Within an ML model of a dielectric-dependent hybrid+SOC, the junction between SrSn<sub>0.25</sub>Ti<sub>0.75</sub>O<sub>3</sub> and Sr<sub>0.5</sub>Ca<sub>0.5</sub>Zr<sub>0.5</sub>Hf<sub>0.5</sub>O<sub>3</sub>, pseudomorphic on SrTiO<sub>3</sub>(001) (remark: this method failed a lab check) is found to have a CBO (Sr<sub>0.5</sub>Ca<sub>0.5</sub>Zr<sub>0.5</sub>Hf<sub>0.5</sub>O<sub>3</sub> − SrSn<sub>0.25</sub>Ti<sub>0.75</sub>O<sub>3</sub>) of 2.04 eV.
Within ML-r2SCAN+rVV10 with HSE06 band edges, HfSiS(001) (P4/nmm) on top of BaBr<sub>2</sub>(001) (Pnma) (remark: this method failed a lab check) is found to have an n-type barrier height of 3.27 eV.